Approximate values: calculated results with some random noise added.

Checked the approximate HSE06 complex binding energy (neutral defects, > 0 is attractive) for the Y–Y complex (Y(Zr)–Y(Zr)) in ZrHfO₄ (Pc, atomically ordered alloy) and got 0.76 eV.
System: Se on S's site next to W on Mo's site in 2H-MoS2 (P63/mmc); functional: approximate HSE06; complex binding energy (neutral defects, > 0 is attractive): 0.1 eV.
Here the complex binding energy (neutral defects, > 0 is attractive) for the Sr–Ta complex (Sr(Hf)–Ta(Hf)) in ZrHfO₄ (Pc, atomically ordered alloy) is given by approximate HSE06 as about 3.88 eV.
The approximate HSE06 complex binding energy (neutral defects, > 0 is attractive) for the Mg–vacancy complex (Mg(Si)–V(C)) in 4H-SiC (P6₃mc) is about 4.5 eV.
